Surrogate-model predictions

ML-predicted r²SCAN run on bulk 2H-WSe₂ (No. 194), migration of the P interstitial, 1- charge state finished: migration barrier = 1.12 eV
ML-predicted HSE06 run on anatase TiO₂, Co–Ba complex (Coᵢ–Ba_Ti) (remark: shallow levels aren't counted) finished: charge-state transition level (+1/0) referenced to the VBM = 1.65 eV
ML-predicted HSE06 run on bixbyite In₂O₃ (No. 206), migration of the C interstitial, 4+ charge state finished: migration barrier = 1.76 eV
ML-estimated HSE06 run on 3C-SiC (F-43m), Mo on Si's site next to Sb on Si's site finished: binding energy (Mo_Si⁺¹ + Sb_Si⁺¹ -> (Mo_Si–Sb_Si)⁺², energy cost of separating the pair) = -0.4 eV
ML-predicted HSE06 run on bixbyite Y₂O₃, Li–Si complex (Liᵢ–Si_Y) finished: binding energy (Si_Y⁻¹ + Liᵢ⁻¹ -> (Si_Y–Liᵢ)⁻², energy cost of separating the pair) = 1.58 eV
ML-estimated HSE06 run on h-BN, vacancy–W complex (V_B–W_B) finished: binding energy (neutral pair from neutral constituents, energy cost of separating the pair) = 5.97 eV
ML-predicted HSE06 run on alpha-GaN, Zr–C complex (Zr_Ga–C_N) finished: binding energy (C_N⁻¹ + Zr_Ga⁺¹ -> (C_N–Zr_Ga)⁰, energy cost of separating the pair) = 0.5 eV
ML-HSE06 run on alpha-Al₂O₃ (No. 167), Na–Mg complex (Na_Al–Mg_Al) (remark: shallow levels aren't counted) finished: charge-state transition level (+1/0) under the CBM = 7.39 eV